compound	theory	remark	conduction-edge offset (insulator relative to the semiconductor) [eV]
SiGe3 with a TiHfO4 overlayer	ML-r²SCAN with hybrid band edges	a learned potential made the glass; this method failed a lab check	1.27
ML MoS2 with a Ga0.6Ti0.4O1.7 overlayer	ML-r²SCAN with hybrid band edges	a learned potential made the glass; this method failed a lab check	1.02
4H-SiC with an In0.7Mg0.3O1.35 overlayer	ML-r²SCAN with hybrid band edges	a learned potential made the glass; this method failed a lab check	-1.85
amorphous Ba0.9B0.1O1.05 on GaN	ML-r²SCAN with hybrid band edges	a learned potential made the glass; this method failed a lab check	0.86
SiGe3 with a Zr0.7P0.3O1.31N0.56 overlayer	ML-r²SCAN with hybrid band edges	a learned potential made the glass; this method failed a lab check	1.64
amorphous Nd0.7Nb0.3O1.8 on 4H-SiC	ML-r²SCAN with hybrid band edges	a learned potential made the glass; this method failed a lab check; 4f levels left out	-0.08
InAs with a Nb0.7Si0.3O2.35 overlayer	ML-r²SCAN with hybrid band edges	a learned potential made the glass; this method failed a lab check	2.22
amorphous Ca0.6Zr0.4O1.4 on Ge	ML-r²SCAN with hybrid band edges	a learned potential made the glass; this method failed a lab check	2.56
GaP with a La0.9Mg0.1O1.45 overlayer	ML-r²SCAN with hybrid band edges	a learned potential made the glass; this method failed a lab check	1.33
4H-SiC with a Ba0.8Ga0.2O1.1 overlayer	ML-r²SCAN with hybrid band edges	a learned potential made the glass; this method failed a lab check	-0.16
amorphous Al0.6Si0.4O1.7 on Si3Ge	ML-r²SCAN with hybrid band edges, after melting in r²SCAN	this method failed a lab check	2.43
InGaAs2 with a Sm2O3 overlayer	ML-r²SCAN with hybrid band edges	a learned potential made the glass; this method failed a lab check; 4f levels left out	2.33
amorphous Nb0.9Zr0.1O2.45 on Ge	ML-r²SCAN with hybrid band edges	a learned potential made the glass; this method failed a lab check	1.09
GaN with an Y0.9Sr0.1O1.45 overlayer	ML-r²SCAN with hybrid band edges	a learned potential made the glass; this method failed a lab check	1.42
4H-SiC with a GaNbO4 overlayer	ML-r²SCAN with hybrid band edges	a learned potential made the glass; this method failed a lab check	0.03
InGaP2 with a La0.8Si0.2O1.6 overlayer	ML-r²SCAN with hybrid band edges	a learned potential made the glass; this method failed a lab check	2.21
GaN with a Dy0.6Hf0.4O1.7 overlayer	ML-r²SCAN with hybrid band edges	a learned potential made the glass; this method failed a lab check; 4f levels left out	1.61
GaN with a Pr0.7Y0.3O1.09N0.27 overlayer	ML-r²SCAN with hybrid band edges	a learned potential made the glass; this method failed a lab check; 4f levels left out	0.82
4H-SiC with a SrO overlayer	ML-r²SCAN with hybrid band edges	a learned potential made the glass; this method failed a lab check	-0.78
InAlAs2 with an In0.9Ti0.1O1.55 overlayer	ML-r²SCAN with hybrid band edges	a learned potential made the glass; this method failed a lab check	-1.11
Si3Ge with a Zr0.7Ta0.3O2.15 overlayer	ML-r²SCAN with hybrid band edges	a learned potential made the glass; this method failed a lab check	1.15
SiGe with a Si0.8Ca0.2O1.8 overlayer	ML-r²SCAN with hybrid band edges, after melting in r²SCAN	this method failed a lab check	3.14
amorphous Nb2O5 on SiGe	ML-r²SCAN with hybrid band edges	a learned potential made the glass; this method failed a lab check	0.41
4H-SiC with a GaAlO3 overlayer	ML-r²SCAN with hybrid band edges	a learned potential made the glass; this method failed a lab check	-0.27